Within ML-r2SCAN+rVV10, Rb8Bi2Te in Immm, No. 71 is found to have a hole eff. mass of 2.21 m_e.
Interstitial H in Bi2Se2S in R3m, No. 160 was studied in ML-DD-RSH-CAM (remark: further charges may be stable), where its charge-state transition level (0/+) referenced to the VBM equals 1.03 eV.
ScNi2Ga/GaP (110) was studied in ML-r2SCAN, where its interfacial energy γ equals 0.13 J/m^2.
Be in Ni at 750 K was studied in ML-r2SCAN, where its Gibbs energy of GB segregation equals -0.38 eV.
YScRuGe2 in I-4m2, No. 119 was studied in ML-HSE06, where its estimated band gap equals 0.00 eV.
GeC2NH8I2O in P1, No. 1 was studied in ML-optB86b-vdW, where its estimated band gap equals 1.62 eV.
Within ML-r2SCAN+rVV10, LiK2Br3 in P1, No. 1 is found to have a hole eff. mass of 4.4 m_e.
Within ML-r2SCAN+rVV10 with HSE06 band edges, a ZnWO4 (010)/Te2O5 (001) junction is found to have a VBO (ZnWO4 relative to Te2O5) of 0.13 eV.
Within ML-r2SCAN+rVV10, the (111) surface of Rb4Cu2BiAs in Amm2 is found to have an IP of 2.26 eV.
Within ML-HSE06+SOC, Al0.0625Ga0.9375N/In0.0625Al0.5Ga0.4375N on ZnO(0001) (remark: this method failed a lab check) is found to have a VBO (Al0.0625Ga0.9375N relative to In0.0625Al0.5Ga0.4375N) of 0.20 eV.
The (100) surface of BaIn2Te4 in P4/nbm, No. 125 was studied in ML-r2SCAN+rVV10, where its IP equals 5.74 eV.
Within ML-r2SCAN+rVV10 with HSE06 band edges, a CuInS2 (101)/hexagonal GaN (11-20) junction is found to have a VBO (CuInS2 relative to GaN) of 1.13 eV.
amorphous B48N40Zr12 at 1.833 g/cm³ was studied in ML-r2SCAN+rVV10 (remark: a learned potential made the glass), where its Young modulus equals 133 GPa.
the Os (0001)/Li2SiO3 (100) interface was studied in ML-r2SCAN+rVV10 with HSE06 band edges, where its E_c − E_F at the interface equals 3.75 eV.
NbSi2/ZnS (110) was studied in ML-r2SCAN with HSE06 band edges (remark: this method failed a lab check), where its E_c − E_F at the interface equals 1.46 eV.
Within ML-HSE06+SOC, the InAlN (In fraction 0.25)–AlGaN (Al fraction 0.4375) heterointerface, coherently strained to (0001)-oriented Al0.0625Ga0.9375N (remark: this method failed a lab check) is found to have a VBO (In0.25Al0.75N relative to Al0.4375Ga0.5625N) of 0.11 eV.
Within ML-r2SCAN, the (111) surface of SrAsS in Pnma, No. 62 is found to have an IP of 3.77 eV.
Within ML-BEEF-vdW, on RPBE's structures, the (001) surface of Ca18Mg2ZnSn2Pd4 in Pmmm, No. 47 is found to have an adsorption energy ΔE_ads of CH3 calculated with the BEEF-vdW functional of 0.22 eV.
Within ML-r2SCAN+rVV10, non-crystalline Zn35.5Sn7.7Ga2.3O54.4 (remark: a learned potential made the glass) is found to have a density of 5.84 g/cm³.
Within ML-r2SCAN, Mg2SnAl4 in R-3m, No. 166 is found to have an E_form of 0.06 eV atom⁻¹.
Within ML-r2SCAN+rVV10, WN (10-10) on top of KN3 (100) (remark: this method failed a lab check) is found to have a work of interfacial separation of 0.51 J/m^2.
The (11-20) surface of Nb3Te3Se in P6_3/m, No. 176 was studied in ML-r2SCAN+rVV10, where its E_surf equals 0.87 J/m^2.
Within ML-r2SCAN+rVV10 on a learned potential's paths, V_Li migration in LiInSe2 in I-42d, No. 122 (ion charge: 1, path: the easiest) is found to have an E_m of 0.72 eV.
the MoSi2 (001)/RbTmO2 (10-14) contact was studied in ML-r2SCAN+rVV10 with HSE06 band edges (remark: this method failed a lab check; 4f levels left out), where its E_c − E_F at the interface equals 1.80 eV.